# Properties predicted by machine learning (not calculations)

LiTaO₃(101̄0) covered by Al(111) / ML-r2SCAN+rVV10 with HSE06 band edges / n-SBH 0.71 eV
YVO₄(110) covered by TiAl(101) / ML-r2SCAN+rVV10 with HSE06 band edges / n-SBH 0.30 eV
CaWO₄(001) covered by Cr(110) / ML-r2SCAN+rVV10 with HSE06 band edges / n-SBH 1.14 eV
LaGaO₃(120) covered by Mo(110) / ML-r2SCAN+rVV10 with HSE06 band edges / n-SBH 1.95 eV
MgF₂(101) covered by Li(110) / ML-r2SCAN+rVV10 with HSE06 band edges / n-SBH 1.67 eV
Ir(111) on MgWO4(010) (wolframite structure) / ML-r2SCAN+rVV10 with HSE06 band edges / n-SBH 1.15 eV
Ta₂O₅(100) covered by RuAl(110) / ML-r2SCAN+rVV10 with HSE06 band edges / n-SBH 1.03 eV
KBr(001) covered by Sr(111) / ML-r2SCAN+rVV10 with HSE06 band edges / n-SBH 0.76 eV
Na₂O(110) covered by Sn(100) / ML-r2SCAN+rVV10 with HSE06 band edges / n-SBH 0.52 eV
BaF₂(111) covered by V(110) / ML-r2SCAN+rVV10 with HSE06 band edges / n-SBH 2.14 eV
ZrO2-ended BaZrO₃(001) covered by Ru(0001) / ML-r2SCAN+rVV10 with HSE06 band edges / n-SBH 1.79 eV
InTaO₄(010) covered by Ni(001) / ML-r2SCAN+rVV10 with HSE06 band edges / n-SBH 1.78 eV
Rh(111) on HfGeO4(001) (scheelite structure) / ML-r2SCAN+rVV10 with HSE06 band edges / n-SBH 2.33 eV
BeO(112̄0) covered by Sb(0001) / ML-r2SCAN+rVV10 with HSE06 band edges / n-SBH 5.37 eV
Mg₂SiO₄(100) covered by Al(111) / ML-r2SCAN+rVV10 with HSE06 band edges / n-SBH 2.52 eV
LaOBr(001) covered by Pt(001) / ML-r2SCAN+rVV10 with HSE06 band edges / n-SBH 2.08 eV